Machine-learning estimates (not first-principles results)

As1 In3 Se3 (Pmn2_1) by ML-r2SCAN and r2SCAN+rVV10 -> ε_∞ 7.95
Ag2HgSnS4 (I-42m) by ML-DFT-r2SCAN -> high-frequency dielectric constant ε_∞ (r2SCAN) 8.5